junction between Ge and AlAs$_{0.3125}$P$_{0.5}$Sb$_{0.1875}$ on a (001) GaP substrate; ML-HSE06 + spin-orbit coupling (remark: this method failed a lab check); hole barrier from the first layer into the second: 1.06 eV
AlGaN$_{2}$(0001)/ZrSi interface; ML-r2SCAN; interface energy: 0.87 J/m²
a-Al$_{0.39}$La$_{0.34}$Si$_{0.22}$Sc$_{0.05}$O$_{1.61}$; ML-HSE06 (remark: a learned potential made the glass); predicted gap with tail states: 5.50 eV
Rh$_{5}$Al$_{3}$O$_{12}$ (space group R3), temperature: 300; ML-r2SCAN; mean lattice thermal conductivity with one isotope of each element at 300 K by the Boltzmann equation in r2SCAN: 29.3 W/(m K)